These calculated values have been blurred a little, so none is exact

monoclinic HfO2, complex of La replacing a Hf atom and Sn at a Hf site by approximate HSE06 -> binding energy (positive if they attract) (between neutral defects) 0.19 eV